A fitted model's guesses for possibly hypothetical materials

Nb<sub>4</sub>TeIrSi<sub>2</sub> (I4/mcm, tetragonal)
functional: ML-r²SCAN
max. atomic moment: 0.278 μ_B

MnPd2O3 (Cccm)
functional: ML-r²SCAN+U
max. atomic moment: 3.83 μ_B